Estimated by a model fitted to DFT

ferroelectric orthorhombic HfO₂, Lu_Hf–Mg_Hf | ML-DFT-HSE06 (remark: shallow levels aren't counted) | transition level above valence band (+1/0): 0.63 eV
C [Fd3̄m, No. 227], N_C–Crᵢ | ML-DFT-HSE06 (remark: shallow levels aren't counted) | transition level above valence band (+1/0): 3.59 eV